Approximate values: calculated results with some random noise added.

Turning to diffusion of interstitial Zr in cubic C (Fd-3m, diamond-cubic, neutral) (remark: r2SCAN's barrier changed by +0.37 eV from the smaller supercell to the larger, so it may not be converged in the cell's size), the approximate r2SCAN migration barrier (in all three dimensions) amounts to about 2.70 eV.
Result for selenium incorporated in place of silicon in amorphous Ti0.50(Si,Ge)0.50 contacting the Si0.5Ge0.5 substrate (site 15, adjacent to 5 Ti and 2 Ge, wide sample 9) (remark: the film changed), approximate HSE06 + spin-orbit coupling level, segregation energy from the bulk: -2.26 eV.
For reference, the approximate HSE06 transition level above valence band (0/-1) for the Zn_Sn-Zn_Sn associate in tetragonal rutile SnO2 (remark: the host may rearrange around Zn_Sn–Zn_Sn(0); the host may rearrange around Zn_Sn–Zn_Sn(-1)) is 1.61 eV.
In the approximate HSE06 + spin-orbit coupling description of the Sn-doped a-Ti0.50Si0.50/Si contact (wide-cell sample 7, dopant on Si site 1 in plane 3, with 4 Si neighbors), the segregation energy from the bulk is about 0.19 eV.
Note that the approximate r2SCAN transition level above valence band (-1/-2) for the Au_Si-Fe_i associate in Si (remark: at or just beyond a band edge in HSE06) is about 1.0 eV.
With approximate HSE06, the segregation energy (from the interior of Al0.25Ga0.75N) for Cl as an interstitial at the interface of Al0.25Ga0.75N on GaN(0001) (2.85×10¹⁴ per cm²) (remark: a nearly equal site gives another shift) is -0.1 eV.
The transition level below conduction band (0/-1) that approximate HSE06 assigns to Sc on Hf's site next to interstitial Li in monoclinic HfO2 (P21/c) (remark: some electrons of Sc_Hf–Li_i(-1) may be the host's own) is 0.37 eV.
Evaluating the segregation energy from the bulk for the As-for-Si substitution at plane 3, site 4 (4-fold coordinated by Si) in a-Ti0.50Si0.50-on-Si contact sample 17 with approximate HSE06 + spin-orbit coupling gives about -0.5 eV.
Using approximate HSE06, we find that the metastable transition level above valence band (+1/0) for P_Si in hafnon (HfSiO4) is 6.9 eV.
The approximate r2SCAN functional places the upper bound on the migration barrier (in all three dimensions) for diffusion of interstitial S in monoclinic aluminum oxide Al2O3 (C2/m, θ-phase, neutral) at 2.86 eV.
What does approximate r2SCAN give for the segregation energy (from the interior of GaN) of interstitial F at the Al0.25Ga0.75N/GaN(0001) interface (impurity sheet density 2.85×10¹⁴ cm⁻²)? -0.2 eV.
In this work, the segregation energy per defect for the Σ11(113) Ir GB co-doped with Cl at the small-volume substitutional site and H at interstitial position 1 at the approximate r2SCAN level is about -1.22 eV.
